Rough figures, taken from calculations and perturbed at random.

If you need the (3−/4−) thermodynamic transition level above the valence band edge for the (Si(Hf) + Ti(Hf)) complex in monoclinic HfO2 (#14) (remark: some electrons of Si_Hf–Ti_Hf(-3) may be the host's own; Si_Hf–Ti_Hf(-4) may not be converged), approximate r²SCAN gives 4.95 eV.
We report the approximate HSE E_b (> 0 is attractive) for Fermi energy at mid-gap for the (N(Si) + N(i)) complex in Si as about 2.15 eV.
Evaluating the metastable (3−/4−) thermodynamic transition level below the conduction band edge for the (P(Si) + P(Si)) complex in β-Si3N4 (remark: some electrons of P_Si–P_Si(-4) may be the host's own; P_Si–P_Si(-4) may not be converged) with approximate HSE gives 1.46 eV.
Within approximate r²SCAN, the energy of the highest saddle point for an impurity jump for vacancy-assisted diffusion of substitutional F on O sites in lanthanum aluminum oxide LaAlO3 (#167, rhombohedral, charge state +3) (remark: The guest and the vacancy have formal charges of one sign, so they may repel, and be kept together only by the definition) comes to about 0.74 eV.
If you need the (2−/3−) thermodynamic transition level above the valence band edge for the (Al(Si) + Hf(Si)) complex in β-Si3N4 (remark: some electrons of Al_Si–Hf_Si(-2) may be the host's own; some electrons of Al_Si–Hf_Si(-3) may be the host's own), approximate HSE gives about 5.57 eV.
If approximate r²SCAN is used for the (B(Si) + F(O)) complex in α-quartz SiO2 (remark: B_Si–F_O(-2) has rearranged away from the named sites), the resulting E_b (> 0 is attractive) for B(Si)[1−] + F(O)[1−] -> (B(Si)–F(O))[2−] is about -1.0 eV.
Turning to the (C(Si) + H(i)) complex in β-Si3N4, the approximate HSE metastable (2−/3−) thermodynamic transition level above the valence band edge amounts to about 4.35 eV.
Approximate HSE predicts the E_b (> 0 is attractive) for neutral defects for the (Ga(Al) + Zn(Al)) complex in sapphire (Al2O3) to be 0.05 eV.
In the approximate r²SCAN description of Sb substituting for As or P at the In0.5Ga0.5As/InP(001) interface (sheet concentration of 0.72×10¹⁴ atoms/cm²), the ΔE_seg (In0.5Ga0.5As bulk → interface) is 0.0 eV.
Going by approximate r²SCAN, the (2−/3−) thermodynamic transition level above the valence band edge for a vacancy of O next to interstitial H in HfSiO4 (I41/amd) should be about 5.45 eV.
The dopant–vacancy binding energy (positive for a bound pair) that approximate r²SCAN assigns to Zr migration by the vacancy mechanism in Au (Fm-3m, fcc, on Au's site, paired with a vacancy of Au) is 0.05 eV.
What does approximate r2SCAN+rVV10 with HSE06 band edges give for the CBO (GaSe relative to WSeTe) of GaSe on WSeTe? about 0.0 eV.
Using approximate r²SCAN, we find that the ΔE_seg (In0.5Ga0.5P bulk → interface) for N in place of P at the interface of In0.5Al0.5P on In0.5Ga0.5P(001) (1.55×10¹⁴ per cm²) is -0.5 eV.
The approximate r²SCAN prediction for the dopant energy on the In sublattice deep inside In0.5Ga0.5P, relative to the primary interface site of substitutional Fe on the Al, Ga or In site at the In0.5Al0.5P/In0.5Ga0.5P(001) heterointerface (sheet concentration of 1.55×10¹⁴ atoms/cm²) is about 0.04 eV.
With exchange and correlation described by approximate HSE, the (1+/0) thermodynamic transition level above the valence band edge for the (Hf(Al) + V(Al)) complex in alpha-Al2O3 (#167) is about 1.04 eV.
The 3D migration energy barrier E_m for S(i) diffusion in aluminum arsenide AlAs (charge state 0), according to approximate r²SCAN, is 1.16 eV.
